a-Al0.58Si0.24Y0.11B0.07O0.99N0.42 / ML-r2SCAN with HSE06's shift (remark: a learned potential made the glass; this method failed a lab check) / predicted optical band gap (Tauc) 5.00 eV
a-SiO2–B2O3–MgO (69 mol% SiO2, 17 mol% B2O3, 14 mol% MgO) / ML-r2SCAN with HSE06's shift (remark: a learned potential made the glass; this method failed a lab check) / predicted optical band gap (Tauc) 7.30 eV